Machine-learning estimates, not calculations

1. β-Ga2O3, Cd_Ga-Be_i complex: ML-HSE06 binding energy (positive if they attract) (Fermi level at the conduction band's bottom) 0.94 eV
2. germanium, extra H atom between lattice sites with one Au atom in place of a host Ge atom as its nearest neighbour: ML-HSE06 binding energy, neutral complex from neutral partners 1.47 eV
3. Si-I, Fe at an interstitial site immediately neighbouring the Bi-on-Si substitution: estimated HSE06 binding energy at E_F = the valence band's top -0.37 eV
4. baddeleyite (ZrO2), complex of substitutional B on the Zr sublattice and Se in place of one O atom: surrogate HSE06 binding energy of the +3 complex 3.74 eV
5. cuprite Cu2O, 1NN complex of the Nb-on-Cu substitution with one Cl atom in place of a host O atom: estimated HSE06 complex binding energy, Cl_O(0) + Nb_Cu(+1) → Cl_O–Nb_Cu(+1) 1.25 eV
6. monoclinic HfO2, complex of W substituting for Hf and an extra K atom between lattice sites at nearest-neighbour separation: ML-HSE06 E_B (neutral) 1.23 eV
7. zinc-blende InP, Al on In's site next to interstitial Fe: ML-predicted HSE06 binding energy (positive if they attract) (Al_In(0) + Fe_i(+1) → Al_In–Fe_i(+1)) 0.13 eV
8. alpha-quartz SiO2 (P3221), single S atom replacing O and one Fe atom in place of a host Si atom side by side: ML-estimated HSE06 neutral binding energy 1.8 eV
9. α-aluminum oxide, pair made of phosphorus replacing oxygen and interstitial vanadium: estimated hybrid DFT (HSE06) binding energy for (P<sub>O</sub>–vanadium<sub>i</sub>)<sup>-</sup> formed from P<sub>O</sub><sup>-</sup> + vanadium<sub>i</sub><sup>0</sup> (positive means attraction) 0.83 eV
10. zinc-blende AlAs, beryllium at an aluminum site next to a Cl_As substitution: ML-HSE06 complex binding energy, Be_Al(-1) + Cl_As(+1) → Be_Al–Cl_As(0) 0.83 eV
11. bixbyite In2O3, complex of Zr at a site normally held by In and one Mn atom in place of a host In atom at nearest-neighbour separation: ML-predicted HSE06 binding energy of the pair in charge state +2 -0.23 eV
12. 4H-SiC, Pd substituting for Si and Bi at a site normally held by C side by side: ML-HSE06 energy lowering upon pairing, Bi_C(+2) + Pd_Si(+1) → Bi_C–Pd_Si(+3) 0.73 eV
13. 2H-WSe2 (P63/mmc), Cr_i interstitial beside interstitial Cr: estimated HSE06 binding energy, neutral complex from neutral partners 1.23 eV
14. wurtzite AlN, 1NN complex of Mn at a site normally held by Al with substitutional Zr on the Al site: ML-estimated HSE06 association energy for Mn_Al(-1) + Zr_Al(+1) → Mn_Al–Zr_Al(0) 0.76 eV
15. rutile SnO2, nearest-neighbor pair of substitutional Sc on the Sn sublattice and C on the O site: ML-predicted HSE06 reaction energy gain for C_O(+6) + Sc_Sn(-1) → C_O–Sc_Sn(+5) 3.74 eV
16. cubic CdTe, Be on Cd's site next to P on Te's site: estimated HSE06 Fermi-level-dependent binding energy at mid-gap -0.05 eV